Approximate values: calculated results with some random noise added.

Result for I4/mmm Ba2PbO4(001) on R-3m KNdTe2(10-14) (remark: 4f levels left out), approximate r²SCAN+rVV10 with HSE06 band edges level, valence offset (film less substrate): -2.9 eV.
The table lists the approximate r²SCAN+rVV10 with HSE06 band edges valence offset (film less substrate) for tetragonal Si3Ge(110) [diamond structure (100)] with a cubic FeS2(100) overlayer as -1.37 eV.
The valence offset (film less substrate) for orthorhombic Sb2S3(100) with a pyroxene-type BiGaO3(001) overlayer, according to approximate r²SCAN+rVV10 with HSE06 band edges, is -1.40 eV.
Our approximate r²SCAN+rVV10 with HSE06 band edges estimate of the valence offset (film less substrate) for tetragonal CuGaTe2(110) with an orthorhombic Ca2SiO4(100) overlayer is about -2.58 eV.
What does approximate r²SCAN+rVV10 with HSE06 band edges give for the valence offset (film less substrate) of monoclinic La2Si2O7(001) with an orthorhombic Sr3Sn2O7(100) overlayer? about 1.24 eV.
The approximate r²SCAN+rVV10 with HSE06 band edges number for the valence offset (film less substrate) of orthorhombic ScAlN2(100) [wurtzite (11-20)] with a tetragonal Cs2HgO2(110) overlayer is -1.19 eV.
In the approximate r²SCAN+rVV10 with HSE06 band edges description of rhombohedral YOF(0001) with a cubic PbS(111) overlayer, the valence offset (film less substrate) is 3.05 eV.
Within the approximate r²SCAN+rVV10 with HSE06 band edges approximation, the valence offset (film less substrate) for tetragonal InGaAs2(100) [zincblende (110)] with an anti-Ruddlesden-Popper Na4OI2(001) overlayer takes the value -0.72 eV.
For the valence offset (film less substrate) of monoclinic La2Si2O7(011) with a cubic LaAlO3(110) overlayer, approximate r²SCAN+rVV10 with HSE06 band edges yields about 0.5 eV.
System: orthorhombic Sr2Sn(100) with a trigonal Ge2Sb2Te5(0001) overlayer; functional: approximate r²SCAN+rVV10 with HSE06 band edges; valence offset (film less substrate): about 0.27 eV.
For orthorhombic MgTe2O5(110) with a hexagonal WSe2(0001) overlayer, the approximate r²SCAN+rVV10 with HSE06 band edges valence offset (film less substrate) is 0.9 eV.
Modelling P63/mmc Mg3BN3(10-10) on Pnma SrV2O6(101) with approximate r²SCAN+rVV10 with HSE06 band edges, one finds that the valence offset (film less substrate) is about 3.10 eV.
